ML estimates for materials that may not exist (not calculations):

Q: What does ML-r²SCAN give for rhombohedral Bi3ScMg2S8 in No. 166 (remark: without LO-TO splitting)?
A: The highest optical phonon frequency at Γ is 346 cm^-1.

Q: What does an ML model of the study of a defect (r2SCAN, against HSE06's band edges, with one trapped carrier's self-interaction removed) give for an interstitial Mg atom in trigonal AlLaTeO6 in No. 149 (remark: further charges may be stable)?
A: The defect formation energy for a midgap Fermi level, minimized over the allowed atomic chemical potentials is 1.90 eV.

Task: estimate the ML-r2SCAN+rVV10 result for C15H16O2Ba in P-1.
Answer: electron effective mass 5.7 m0

Q: What does ML-r²SCAN give for amorphous SiO2/HfO2 with an oxide layer of Sr, at 3.6×10¹⁴ cations/cm² (remark: a learned potential made the glass; this method failed a lab check; the HfO2 is largely crystalline)?
A: The V_t shift is -1.148 V.

Task: estimate the ML-r²SCAN result for the (001) face of anti-ThCr2Si2-type BiHo2O2.
Answer: workfunction 5.33 eV

Q: What does ML-r²SCAN give for the (130) surface of BaCaF4 in Cmcm (from the bulk band edges)?
A: The ionization potential (IP) is 7.37 eV.

Q: What does ML-r2SCAN+rVV10 give for the (001) face of orthorhombic La5As4S in No. 71?
A: The workfunction is 2.62 eV.

Q: What does ML-r2SCAN with HSE06 band edges give for a C dopant on an O site in orthorhombic SmY3O6 in No. 36 (remark: further charges may be stable; 4f levels left out)?
A: The transition level ε(0/+1) measured from the VBM is 2.82 eV.